Properties predicted by machine learning

* amorphous Si81Ge19 oxide: ML-r2SCAN with HSE06's shift (remark: a learned potential made the glass; this method failed a lab check) predicted Tauc gap 6.22 eV
* amorphous Si67Ti13P13Y7 oxide: ML-r2SCAN with HSE06's shift (remark: a learned potential made the glass; this method failed a lab check) predicted Tauc gap 4.74 eV